Estimates for ideal, clean interfaces

surrogate r2SCAN+rVV10 gives NiAl(110) in contact with ZrSiO4(101) (zircon structure) (remark: this method failed a lab check: a work of adhesion's change between two substrates) a work of separation W_sep of 1.14 J/m2.
surrogate r2SCAN+rVV10 gives Cmc21 HfGeTe4(010) on P-4m2 CdZnTe2(100) [zincblende (110)] a work of separation W_sep of 0.16 J/m2.
surrogate r2SCAN+rVV10 gives P4/nmm TaMoN(001) on Cmcm Zr3AlN(021) a work of separation W_sep of 2.78 J/m2.
surrogate r2SCAN+rVV10 predicts that Mo3B2(201) with a Ta6S(10-1) overlayer has a work of separation W_sep of 3.96 J/m2.
surrogate r2SCAN+rVV10 gives YCuS2(100) with a TbAs(100) overlayer (remark: this method failed a lab check: work of separation) a work of separation W_sep of 0.69 J/m2.
surrogate r2SCAN+rVV10 gives HfSiO4(101) with a NbAs2(10-1) overlayer (remark: this method failed a lab check: work of separation) a work of separation W_sep of 0.65 J/m2.
surrogate r2SCAN+rVV10 predicts that Ca(001) in contact with NiSi(210) (MnP structure) (remark: this method has passed no lab check, and failed one on pairs that react) has a work of separation W_sep of 2.47 J/m2.
surrogate r2SCAN+rVV10 predicts that P6/mmm SrAg5(11-21) on P63mc AlN(11-20) (remark: this method failed a lab check: work of separation) has a work of separation W_sep of 1.34 J/m2.
surrogate r2SCAN+rVV10 predicts that SrPd2(111) with a MoN(11-20) overlayer has a work of separation W_sep of 2.54 J/m2.
surrogate r2SCAN+rVV10 predicts that ZnCr2O4(110) with a Sr4As2O(001) overlayer has a work of separation W_sep of 1.76 J/m2.
surrogate r2SCAN+rVV10 gives TiCoSb(110) with an InTaO4(010) overlayer a work of separation W_sep of 1.56 J/m2.
surrogate r2SCAN+rVV10 gives SrTl(100) with a MgPd(110) overlayer a work of separation W_sep of 1.74 J/m2.
surrogate r2SCAN+rVV10 predicts that R-3c LaAlO3(0001) on R-3 NaBiO3(0001) has a work of separation W_sep of 0.91 J/m2.
surrogate r2SCAN+rVV10 gives BaTe2(112) with a BeS(110) overlayer a work of separation W_sep of 0.51 J/m2.
surrogate r2SCAN+rVV10 predicts that AgInSe2(110) with a SmRh(110) overlayer (remark: this method failed a lab check: work of separation) has a work of separation W_sep of 1.68 J/m2.
surrogate r2SCAN+rVV10 gives InGaN2(010) [wurtzite (10-10)] with a Nb3Au(100) overlayer (remark: this method failed a lab check: work of separation) a work of separation W_sep of 3.57 J/m2.
surrogate r2SCAN+rVV10 predicts that AlInP2(100) [zincblende (110)] with a NiSb2(110) overlayer (remark: this method failed a lab check: work of separation) has a work of separation W_sep of 1.25 J/m2.
surrogate r2SCAN+rVV10 predicts that P63/mmc Tb(10-10) on P63/mmc CuAlO2(10-10) (remark: this method failed a lab check: work of separation) has a work of separation W_sep of 2.07 J/m2.
surrogate r2SCAN+rVV10 predicts that VB(010) with a TaNi2(112) overlayer has a work of separation W_sep of 5.07 J/m2.
surrogate r2SCAN+rVV10 predicts that monoclinic MoO2(10-1) with an YAg(110) overlayer has a work of separation W_sep of 2.74 J/m2.
surrogate r2SCAN+rVV10 predicts that Sr2NI(11-20) with a PtSn2(111) overlayer (remark: this method failed a lab check: work of separation) has a work of separation W_sep of 0.86 J/m2.
surrogate r2SCAN+rVV10 gives Pt2Si(100) with a LaZn(100) overlayer a work of separation W_sep of 3.34 J/m2.
surrogate r2SCAN+rVV10 predicts that CoGe2(110) with a Hf(0001) overlayer has a work of separation W_sep of 4.37 J/m2.
surrogate r2SCAN+rVV10 gives RbLaS2(10-14) with a Nb(110) overlayer (remark: this method failed a lab check: work of separation) a work of separation W_sep of 1.2 J/m2.
surrogate r2SCAN+rVV10 gives P4/mmm FePt(101) on Fm-3m Pt(111) a work of separation W_sep of 4.59 J/m2.
surrogate r2SCAN+rVV10 gives ZrB2(11-20) with a SrGa4(103) overlayer a work of separation W_sep of 2.46 J/m2.
surrogate r2SCAN+rVV10 gives W(110) in contact with Mg-terminated MgB2(0001) (aluminium diboride structure) (remark: this method has passed no lab check, and failed one on pairs that react) a work of separation W_sep of 3.17 J/m2.
surrogate r2SCAN+rVV10 gives Ibam Ti6Ge5(011) on P63/mcm Sc5Ge3(10-11) a work of separation W_sep of 2.73 J/m2.
surrogate r2SCAN+rVV10 predicts that BaF2(111) with a LiPd(10-11) overlayer (remark: this method failed a lab check: work of separation) has a work of separation W_sep of 0.74 J/m2.
surrogate r2SCAN+rVV10 gives Fm-3m Rh2P(110) on F-43m ScPtSb(110) (remark: this method failed a lab check: work of separation) a work of separation W_sep of 2.47 J/m2.
surrogate r2SCAN+rVV10 predicts that ScAuSn(110) with a ThN(111) overlayer (remark: this method failed a lab check: work of separation) has a work of separation W_sep of 2.71 J/m2.
surrogate r2SCAN+rVV10 gives CoAl(110) on ZrO2(001) (baddeleyite structure) (remark: this method failed a lab check: a work of adhesion's change between two substrates) a work of separation W_sep of 1.58 J/m2.